Approximate values from a learned model for real and hypothetical materials (not simulated directly):

| compound | space group | case | theory | remark | result |
|---|---|---|---|---|---|
| Al16C8SeS7 | I-4 | N incorporated on the S sublattice (NS), growth conditions giving the lowest defect formation energy | ML-r2SCAN with HSE06 band edges | further charges may be stable | defect formation energy at mid-gap 2.62 eV |
| Mg4BaO8 | R-3m | - | ML-r2SCAN+U | - | average linear thermal expansion coefficient at 300 K 10.4 ppm/°C |